Q: What does ML-HSE06+SOC give for AlAs/In0.0625Al0.4375Ga0.5As on a (110) GaAs substrate?
A: The estimated second layer's gap is 1.84 eV.

Task: estimate the ML-HSE06+SOC result for InxGa1−xAs (x = 0.1875)/In0.0625Ga0.9375P0.6875Sb0.3125 on a (001) AlAs substrate.
Answer: estimated second layer's gap 1.44 eV